Calculated results with some random noise added

crystal & space group & case & theory & remark & result \\
\hline
monoclinic ZrO2 & P21/c & La on Zr's site next to N on O's site & approximate HSE & - & trap level E$_{t}$ − E$_{v}$ (+3/+1) 1.34 eV \\
diamond cubic Si & Fd-3m & interstitial Na atom neighboring a substitutional Pt dopant (Na$_{i}$–Pt$_{Si}$) & approximate HSE & - & trap level E$_{t}$ − E$_{v}$ (+1/0) 0.75 eV \\
4H-SiC & - & substitutional Sc on the Si site neighboring substitutional Al on the Si site (ScSi–AlSi) & approximate HSE & - & trap level E$_{t}$ − E$_{v}$ (0/-1) 0.13 eV \\
monoclinic HfO$_{2}$ & - & O self-interstitial neighboring substitutional S on the O site (O$_{i}$–S$_{O}$) & approximate HSE & S_O–O_i(+4) has rearranged away from the named sites; S_O–O_i(+2) has rearranged away from the named sites & trap level E$_{t}$ − E$_{v}$ (+4/+2) 1.23 eV \\
wurtzite AlN & P6$_{3}$mc & substitutional Ga on the Al site neighboring substitutional Ca on the Al site (GaAl–CaAl) & approximate HSE & - & trap level E$_{t}$ − E$_{v}$ (0/-1) 0.46 eV \\
ZnGaInO$_{4}$ & P2/m & O self-interstitial neighboring an interstitial H atom (O$_{i}$–H$_{i}$), long-range-ordered alloy & approximate HSE & - & trap level E$_{t}$ − E$_{v}$ (+2/+1) 0.33 eV \\
ZrHfO$_{4}$ & Pc & substitutional W on the Hf site neighboring substitutional Sr on the Hf site (WHf–SrHf), long-range-ordered alloy & approximate HSE & the host may rearrange around Sr_Hf–W_Hf(+2) & trap level E$_{t}$ − E$_{v}$ (+2/0) 1.18 eV \\
HfSiO4 & I41/amd & F on O's site next to La on Hf's site & approximate HSE & - & trap level E$_{t}$ − E$_{v}$ (+1/0) 0.03 eV \\
quartz (SiO$_{2}$) & P3$_{2}$21 & vacant O site neighboring substitutional S on the O site (VO–SO) & approximate HSE & S_O–v_O(+2) has rearranged away from the named sites; S_O–v_O(+2) may not be converged & trap level E$_{t}$ − E$_{v}$ (+2/0) 2.58 eV \\
alpha-Al$_{2}$O$_{3}$ & R-3c & substitutional C on the O site (CO) & approximate HSE & C_O(+6) may not be converged; C_O(+4) may not be converged & trap level E$_{t}$ − E$_{v}$ (+6/+4) 1.5 eV \\
hexagonal La$_{2}$O$_{3}$ & P-3m1 & substitutional Hf on the La site neighboring substitutional F on the O site (HfLa–FO) & approximate HSE & - & trap level E$_{t}$ − E$_{v}$ (-1/-2) 4.98 eV \\
zincblende SiGe & - & vacant Si site neighboring substitutional Sb on the Si site (VSi–SbSi), long-range-ordered alloy & approximate HSE & Sb_Si–v_Si(-1) can rearrange into a lower defect; Sb_Si–v_Si(-2) can rearrange into a lower defect; Sb_Si–v_Si can rearrange into a lower defect & trap level E$_{t}$ − E$_{v}$ (-1/-2) 0.91 eV \\
bixbyite In$_{2}$O$_{3}$ & Ia-3 & substitutional Si on the In site neighboring substitutional Mg on the In site (SiIn–MgIn) & approximate HSE & the host may rearrange around Mg_In–Si_In(+2) & trap level E$_{t}$ − E$_{v}$ (+2/+1) 0.8 eV \\
cubic Y2O3 & Ia-3 & Zr on Y's site next to a vacancy of Y & approximate HSE & the host may rearrange around Zr_Y–v_Y(+2); the host may rearrange around Zr_Y–v_Y(+1) & trap level E$_{t}$ − E$_{v}$ (+2/+1) 0.69 eV \\
hexagonal BN & - & vacant B site (VB) & approximate HSE & v_B(-3) may not be converged; v_B can rearrange into a lower defect & trap level E$_{t}$ − E$_{v}$ (-2/-3) 4.56 eV \\
rocksalt MgO & - & vacant Mg site neighboring substitutional Al on the Mg site (VMg–AlMg) & approximate HSE & - & trap level E$_{t}$ − E$_{v}$ (0/-1) 0.95 eV \\
cubic diamond (C) & - & vacancy neighboring a substitutional As dopant (VC–AsC) & approximate HSE & - & trap level E$_{t}$ − E$_{v}$ (0/-1) 1.22 eV \\
rutile GeO2 & P42/mnm & Si on Ge's site next to a vacancy of Ge & approximate HSE & Si_Ge–v_Ge(+2) can rearrange into a lower defect; the host may rearrange around Si_Ge–v_Ge(0); Si_Ge–v_Ge can rearrange into a lower defect & trap level E$_{t}$ − E$_{v}$ (+2/0) 0.17 eV \\
beta-Si$_{3}$N$_{4}$ & - & vacant Si site neighboring a vacant N site (VSi–VN) & approximate HSE & - & trap level E$_{t}$ − E$_{v}$ (+1/0) 0.99 eV \\